Surrogate-model predictions

estimated HSE06 run on polar orthorhombic HfO2, nearest-neighbour pair of one Ta atom in place of a host Hf atom and Sc at a site normally held by Hf (remark: shallow levels aren't counted) finished: location of ε(-1/-2) above the valence band edge = 5.35 eV
ML-HSE06 run on cubic Y2O3, In replacing an Y atom next to a N interstitial (remark: shallow levels aren't counted) finished: thermodynamic -2/-3 level above the valence band = 4.36 eV
ML-HSE06 run on rutile SnO2, nearest-neighbor pair of tantalum substituting for tin and carbon replacing a tin atom finished: binding energy of the neutral pair = 0.51 eV
surrogate HSE06 run on α-quartz SiO2, complex of H at an interstitial site and the I_O substitutional defect at nearest-neighbour separation finished: binding energy in the neutral charge state = 3.77 eV
ML-predicted r2SCAN run on CdTe (space group F-43m), Sc atom at an interstitial site in the +3 charge state, zinc-blende finished: long-range migration barrier = 0.99 eV
ML-predicted HSE06 run on α-Al2O3, substitutional cadmium on the aluminum sublattice next to nitrogen at an oxygen site (remark: shallow levels aren't counted) finished: transition level above valence band (-1/-2) = 3.84 eV
estimated HSE06 run on diamond, As on the C sublattice immediately neighbouring an extra F atom between lattice sites finished: binding energy (positive if they attract) (As_C(+1) + F_i(-1) → As_C–F_i(0)) = 0.89 eV
ML-estimated HSE06 run on wurtzite GaN, Hf at a Ga site paired with an extra, interstitial Fe atom finished: binding energy of the +1 complex = 0.27 eV
estimated HSE06 run on 2H-WSe2 (space group P63/mmc), nearest-neighbor pair of nitrogen substituting for selenium and lanthanum at a tungsten site (remark: shallow levels aren't counted) finished: ε(0/-1) − E_V = 0.58 eV
estimated HSE06 run on hexagonal La2O3, zinc substituting for lanthanum paired with a carbon atom at an interstitial site (remark: shallow levels aren't counted) finished: ε(-1/-3) − E_V = 3.87 eV
estimated HSE06 run on HfZrO4 (space group Pc), nearest-neighbour pair of Zn substituting for Hf and Li on the Zr sublattice, an ordered alloy finished: binding energy of the complex formed via Li_Zr(-3) + Zn_Hf(-2) → Li_Zr–Zn_Hf(-5) = -0.64 eV
estimated HSE06 run on Cu2O (space group Pn-3m), Fe at a site normally held by Cu adjacent to Hf on the Cu sublattice finished: binding energy associated with Fe_Cu(+1) + Hf_Cu(+1) → Fe_Cu–Hf_Cu(+2) = -0.26 eV
ML-r2SCAN run on Si, Br on interstitial sites carrying total charge -1, diamond-cubic finished: diffusion barrier = 1.02 eV
ML-HSE06 run on anatase TiO2 (space group I41/amd), vacancy left by a missing O atom adjacent to the Sc_Ti substitutional defect (remark: shallow levels aren't counted) finished: +2/+1 charge-state transition energy above the VBM = 0.66 eV
estimated HSE06 run on 4H-SiC, Ni on C's site next to P on C's site finished: binding energy of the neutral pair = 1.63 eV
surrogate HSE06 run on wurtzite AlN (space group P63mc), nearest-neighbor pair of a Sb atom occupying an Al site and Mn on the Al site (remark: shallow levels aren't counted) finished: (+3/+2) level measured from the valence band maximum = 0.31 eV
surrogate HSE06 run on β-Si3N4, Ba_Si-Mn_i pair finished: charge-neutral pair binding energy = 4.19 eV
estimated HSE06 run on c-In2O3, Fe atom at an interstitial site beside Cd at an In site finished: charge-conserving binding energy for Cd_In(0) + Fe_i(+3) → Cd_In–Fe_i(+3) = 1.11 eV
estimated HSE06 run on bixbyite Sc2O3, single N interstitial and the Li-on-Sc substitution on neighbouring sites finished: binding energy at E_F = mid-gap = 1.15 eV
ML-estimated HSE06 run on zinc-blende AlAs, diffusing Ru interstitials [+1] finished: migration barrier = 0.91 eV
surrogate HSE06 run on α-CaF2, complex of the Be_Ca substitutional defect and one H atom in an interstitial position at nearest-neighbour separation (remark: shallow levels aren't counted) finished: transition level for +2/+1 relative to the VBM = 0.65 eV
ML-estimated r2SCAN run on wurtzite ZnO, Cu_i(+2) finished: migration barrier = 0.53 eV
surrogate HSE06 run on diamond-cubic Ge (space group Fd-3m), first-neighbour pair formed by interstitial K and As occupying one Ge site finished: charge-conserving binding energy for As_Ge(+1) + K_i(+1) → As_Ge–K_i(+2) = -0.27 eV
ML-predicted HSE06 run on h-BN (space group P63/mmc), complex of substitutional Li on the B site and the I_N substitutional defect at nearest-neighbour separation (remark: shallow levels aren't counted) finished: transition level above valence band (+1/0) = 2.53 eV